Estimates, from a fitted model

Columns: ML-estimated Debye temperature [K]; ML-estimated volume per atom [Å³]; ML-estimated linear thermal expansion coefficient [10⁻⁶/K]; ML-estimated room-temperature thermal conductivity [W m⁻¹ K⁻¹]
Te0.79Se0.21 | 151, 31.7, 25, 1.22
K0.03Na1.11Mg1.83Al4.74Si1.23O12 | 648, 11.56, 7.5, 3.17
Dy2Re3P5 (P4/mnc) | 366, 16.27, 8, 8.9
LuCoB2 | 511, 11.03, 9, 11.6
ErAlZn4 | 344, 17.43, 16, 31.9
Ag2Pt3 | 259, 15.58, 11, 75
IF3 | 174, 17.30, 35, 1.14
YbFe4P12 | 633, 13.77, 8, 9.1